Estimates for ideal, clean interfaces

When Pnma Ni2Si(101) on Cmmm Nb5B6(010) is calculated with ML-estimated r²SCAN+rVV10, the interfacial work of separation is 4.67 J m⁻². We ran ML-estimated r²SCAN+rVV10 on MoSi2-type OsAl2(001) on top of trigonal BaMg2As2(0001) and found that its interfacial work of separation is 1.19 J m⁻². We ran ML-estimated r²SCAN+rVV10 on Pm-3m Ti3AlN(110) on Fm-3m Ba2MgWO6(111) (remark: this method failed a lab check: work of separation) and found that its interfacial work of separation is 2.32 J m⁻². When Pm-3m YbIn(100) on C2/c Cu6Sn5(001) is calculated with ML-estimated r²SCAN+rVV10, the interfacial work of separation is 2.25 J m⁻². When NaCl-type NdTe(100) on top of tetragonal TiH2(112) is calculated with ML-estimated r²SCAN+rVV10, the interfacial work of separation is 1.37 J m⁻². We ran ML-estimated r²SCAN+rVV10 on WC-type ZrTe(10-10) on top of pyrite-type RuSe2(100) (remark: this method failed a lab check: work of separation) and found that its interfacial work of separation is 0.46 J m⁻². We ran ML-estimated r²SCAN+rVV10 on Pa-3 PdSb2(110) on P42/mnm SnO2(100) (remark: this method failed a lab check: work of separation) and found that its interfacial work of separation is 1.02 J m⁻². We ran ML-estimated r²SCAN+rVV10 on cubic InP(110) on top of rhombohedral KPrS2(10-14) and found that its interfacial work of separation is 0.57 J m⁻². We ran ML-estimated r²SCAN+rVV10 on P42/mnm FeF2(001) on F-43m GaN(100) and found that its interfacial work of separation is 3.21 J m⁻². When Fd-3m LuIr2(111) on Pnma SrCO3(001) is calculated with ML-estimated r²SCAN+rVV10 (remark: this method failed a lab check: work of separation), the interfacial work of separation is 1.39 J m⁻². We ran ML-estimated r²SCAN+rVV10 on tetragonal BaWO4(112) on top of orthorhombic Sb2S3(101) and found that its interfacial work of separation is 0.43 J m⁻². When hexagonal Nb2AlC(0001) on top of cubic KCl(100) is calculated with ML-estimated r²SCAN+rVV10 (remark: this method failed a lab check: work of separation), the interfacial work of separation is 0.55 J m⁻². When rhombohedral Ti5Al2C3(0001) on top of trigonal Ge2As2Te5(0001) is calculated with ML-estimated r²SCAN+rVV10 (remark: this method failed a lab check: work of separation), the interfacial work of separation is 2.53 J m⁻². When orthorhombic Cu2SnTe3(010) on top of cubic GaN(100) is calculated with ML-estimated r²SCAN+rVV10 (remark: this method failed a lab check: work of separation), the interfacial work of separation is 2.03 J m⁻². When tetragonal Fe2B(001) on top of CsCl-type LiTl(110) is calculated with ML-estimated r²SCAN+rVV10, the interfacial work of separation is 2.13 J m⁻². We ran ML-estimated r²SCAN+rVV10 on Ruddlesden-Popper Ba2ZrS4(001) on top of hexagonal AgCoO2(0001) and found that its interfacial work of separation is 1.44 J m⁻².